Values estimated by a neural network for materials that may not exist (not calculations)

With ML-DFT-HSE06, we obtain for KAsO₃ [C2/c, no. 15] a predicted bandgap of 5.4 eV. Calculations on Li₆BaTi₂Zr₂N₈ [P1, no. 1] with ML-DFT-HSE06 yield a predicted bandgap of 3.1 eV. Calculations on Al₂Sn₂O₇ [C2/m, no. 12] with ML-DFT-HSE06 yield a predicted bandgap of 4.2 eV. Calculations on CdIn₂GeN₄ [I4̄, no. 82] with ML-evGW0 yield a predicted bandgap of 1.2 eV. With ML-DFT-HSE06, we obtain for Ca2Y2Hf2O9 [P-3c1] a predicted bandgap of 6.2 eV. With ML-G0W0 with spin-orbit coupling, we obtain for Tl₇Ag₃₂AuF₄₀ [C222, no. 21] a predicted bandgap of 2.0 eV. With ML-DFT-HSE06, we obtain for K2AgCl3 [Pnma] a predicted bandgap of 4.4 eV. With ML-GW (G0W0@r2SCAN), we obtain for Ag₂BeSnS₄ [I4̄2m, no. 121] a predicted bandgap of 1.5 eV. Calculations on Tb₃MnB₇ [Cmcm, no. 63] with ML-DFT-HSE06 (remark: 4f levels left out) yield a predicted bandgap of 0.0 eV. Calculations on KZnLaAs₂ [Pnma, no. 62] with ML-HSE06+D3 yield a predicted bandgap of 1.0 eV. With ML-DD-RSH-CAM with spin-orbit coupling, we obtain for AgInSi₂As₄ [I4̄, no. 82] a predicted bandgap of 1.0 eV. Calculations on Fr₂LiNiF₆ [R3̄m, no. 166] with ML-DFT-HSE06 yield a predicted bandgap of 3.0 eV. Calculations on Tl₃SbS₃ [R3m, no. 160] with ML-DFT-HSE06 yield a predicted bandgap of 1.9 eV. With ML-DFT-HSE06, we obtain for ZnBe₁₃Te₁₅ [P3m1, no. 156] a predicted bandgap of 1.3 eV. Calculations on YAl₃C₃ [Pnma, no. 62] with ML-DFT-HSE06 yield a predicted bandgap of 0.7 eV. With ML-DFT-HSE06, we obtain for CsRbSr₂PuUCl₁₂ [Pc, no. 7] a predicted bandgap of 2.7 eV. Calculations on Sr₂TcO₄ [I4/mmm, no. 139] with ML-DFT-HSE06 yield a predicted bandgap of 2.8 eV. Calculations on C12H24B2F8Na5AcO21 [R32] with ML-DFT-HSE06 yield a predicted bandgap of 7.1 eV. With ML-DD-r2SCANH with spin-orbit coupling, we obtain for HgBe₃S₄ [P4̄3m, no. 215] a predicted bandgap of 3.7 eV. With ML-DFT-HSE06, we obtain for Co₃InO₆ [C2/m, no. 12] a predicted bandgap of 3.5 eV. With an ML model of an optimally tuned hybrid with spin-orbit coupling, we obtain for ScWN₃ [R3c, no. 161] a predicted bandgap of 2.1 eV. With ML-DFT-HSE06, we obtain for Cu₂Ni₂PtO₆ [C2, no. 5] a predicted bandgap of 2.5 eV. Calculations on CaAg₂GaF₈ [P2/m, no. 10] with ML-DFT-HSE06 yield a predicted bandgap of 0.4 eV. Calculations on SnV₇(BO₃)₈ [Cm, no. 8] with ML-DFT-HSE06 yield a predicted bandgap of 1.1 eV. Calculations on RbAuZnS₂ [I4̄m2, no. 119] with ML-DFT-HSE06 yield a predicted bandgap of 2.7 eV. Calculations on V₃InC [Cmcm, no. 63] with ML-DFT-HSE06 yield a predicted bandgap of 0.0 eV. With ML-DFT-HSE06, we obtain for CsZnInB₄As₆ [C2/c, no. 15] a predicted bandgap of 1.3 eV. Calculations on TiCuAs₂ [Pnc2, no. 30] with ML-DFT-HSE06 yield a predicted bandgap of 0.0 eV. Calculations on Rb6LaCe4YS12 [C2/m] with ML-DFT-HSE06 yield a predicted bandgap of 2.9 eV. With ML-DFT-HSE06, we obtain for Mg₃CdGa₂C₂O₁₁ [R3̄, no. 148] a predicted bandgap of 5.0 eV. Calculations on MgPdO₃ [Pc, no. 7] with ML-DFT-HSE06 yield a predicted bandgap of 2.1 eV. With ML-DFT-HSE06, we obtain for K₂Mg₃Cd₃PdS₂O₁₀ [P1̄, no. 2] a predicted bandgap of 2.9 eV.